Surrogate-model predictions

## I4/mcm Zr2Ni(110) on P63/mmc Sc2O2S(0001)
ML-r2SCAN+rVV10 results
remark: this method failed a lab check: work of separation
separation work: 1.81 J m-2

## Ti2GaC(0001) deposited on ScSe(100)
ML-r2SCAN+rVV10 results
separation work: 2.53 J m-2

## SnO(001) deposited on LaFeO3(100)
ML-r2SCAN+rVV10 results
separation work: 0.48 J m-2

## ZrSiO4(100) deposited on TbPO4(100)
ML-r2SCAN+rVV10 results
separation work: 2.1 J m-2

## TiW(111) [bcc (111)] deposited on YCu5(0001)
ML-r2SCAN+rVV10 results
separation work: 3.57 J m-2

## Ni3B(010) deposited on PtTe(0001)
ML-r2SCAN+rVV10 results
separation work: 2.48 J m-2

## ThGe(100) deposited on V(111)
ML-r2SCAN+rVV10 results
separation work: 2.86 J m-2

## Pm-3n Nb3Pt(111) on P63/mmc Nb2AlC(0001)
ML-r2SCAN+rVV10 results
separation work: 4.4 J m-2

## TiSi2(001) [Fddd] deposited on La4Ti3O12(0001)
ML-r2SCAN+rVV10 results
remark: this method failed a lab check: work of separation
separation work: 1.06 J m-2

## LiH(100) deposited on TeO3(11-20)
ML-r2SCAN+rVV10 results
separation work: 3.1 J m-2

## MoP(10-10) deposited on SrCaGe(001)
ML-r2SCAN+rVV10 results
remark: this method failed a lab check: work of separation
separation work: 1.74 J m-2

## TiS2(0001) deposited on MgF2(100)
ML-r2SCAN+rVV10 results
separation work: 0.23 J m-2

## P41212 Ti5Si4(001) on P4/mmm NbRu(101)
ML-r2SCAN+rVV10 results
separation work: 4.28 J m-2

## P6/mmm TiB2(0001) on Fm-3m Co2FeAl(111)
ML-r2SCAN+rVV10 results
separation work: 5.08 J m-2

## TiSi(001) deposited on AgCd2GaS4(100)
ML-r2SCAN+rVV10 results
remark: this method failed a lab check: work of separation
separation work: 1.22 J m-2

## TiIr3(100) deposited on CdUO4(010)
ML-r2SCAN+rVV10 results
remark: this method failed a lab check: work of separation
separation work: 2.33 J m-2

## PtGe(001) deposited on TiSb2(110)
ML-r2SCAN+rVV10 results
separation work: 1.9 J m-2

## Cmcm ZrGe2(010) on Pm-3m NdCd(110)
ML-r2SCAN+rVV10 results
separation work: 2.46 J m-2

## Pm-3m NbO(100) on F-43m ZnTe(110)
ML-r2SCAN+rVV10 results
remark: this method failed a lab check: work of separation
separation work: 1.59 J m-2

## Fm-3m Co2MnSn(100) on I4/mmm Ca4As2O(101)
ML-r2SCAN+rVV10 results
remark: this method failed a lab check: work of separation
separation work: 1.99 J m-2

## interface between Ca(111) and LaGaO3(100)
ML-r2SCAN+rVV10 results
remark: this method failed a lab check: a work of adhesion's change between two substrates
ideal work of separation (W_sep): 2.01 J m-2

## NiS(11-20) deposited on monoclinic ZrO2(110)
ML-r2SCAN+rVV10 results
remark: this method failed a lab check: work of separation
separation work: 0.6 J m-2

## P63/mmc Tc(0001) on P6222 TaGe2(0001)
ML-r2SCAN+rVV10 results
separation work: 4.2 J m-2

## CuSe2(101) deposited on CsBr(110)
ML-r2SCAN+rVV10 results
remark: this method failed a lab check: work of separation
separation work: 0.26 J m-2

## Pr2O2Se(0001) deposited on Ba2ZnBi2(110)
ML-r2SCAN+rVV10 results
separation work: 0.48 J m-2

## Be(10-10) deposited on La4O4Se3(100)
ML-r2SCAN+rVV10 results
remark: this method failed a lab check: work of separation
separation work: 0.95 J m-2

## interface between Li(110) and polar orthorhombic hafnia-structured HfO2(110)
ML-r2SCAN+rVV10 results
remark: this method failed a lab check: a work of adhesion's change between two substrates
ideal work of separation (W_sep): 1.61 J m-2

## Cu(111) deposited on VTc(111)
ML-r2SCAN+rVV10 results
separation work: 3.76 J m-2

## LiF(100) deposited on monoclinic BiVO4(010)
ML-r2SCAN+rVV10 results
separation work: 0.34 J m-2

## CoB(110) deposited on Sb2AsS2(20-1)
ML-r2SCAN+rVV10 results
remark: this method failed a lab check: work of separation
separation work: 1.5 J m-2

## TiTe2(0001) deposited on CoPt(001)
ML-r2SCAN+rVV10 results
separation work: 1.48 J m-2

## δ-NbN(100) deposited on CaSc2O4(001)
ML-r2SCAN+rVV10 results
remark: this method failed a lab check: work of separation
separation work: 1.87 J m-2